Surrogate-model predictions for known or invented materials

According to ML-r2SCAN meta-GGA, RhAg2 (P2/m) has a bulk modulus B of 140 GPa.

At the ML-r2SCAN meta-GGA level, NaTl8In4Te3 (P4_332, No. 212) shows a bulk modulus B of 28.1 GPa.

According to ML-r2SCAN meta-GGA, Ba6Na2Mg2Ge4S12O5 (P-421m) has a bulk modulus B of 45.7 GPa.

According to ML-r2SCAN meta-GGA, YScPdPt (Amm2, No. 38) has a bulk modulus B of 110 GPa.

According to ML-r2SCAN meta-GGA, Zr2GeSi (P2_1/m, No. 11) has a bulk modulus B of 142 GPa.

According to ML-r2SCAN meta-GGA, MgIn2Ga (P1, No. 1) has a bulk modulus B of 45.5 GPa.

At the ML-r2SCAN meta-GGA level, BaSc2HfTlCO (P4/nmm, No. 129) shows a bulk modulus B of 78 GPa.

At the ML-r2SCAN meta-GGA level, Ca8Sc2Fe2CuIr (C2/m, No. 12) shows a bulk modulus B of 30.5 GPa.

According to ML-r2SCAN meta-GGA, ZrAu6Zn (Amm2, No. 38) has a bulk modulus B of 146 GPa.

According to ML-r2SCAN meta-GGA, Ba2Sn2Sb (Immm, No. 71) has a bulk modulus B of 33.9 GPa.

According to ML-r2SCAN meta-GGA, Y2S2(CN2) (P1, No. 1) has a bulk modulus B of 80 GPa.

At the ML-r2SCAN meta-GGA level, ZnMnSi2O6 (C2/c, No. 15) shows a bulk modulus B of 102 GPa.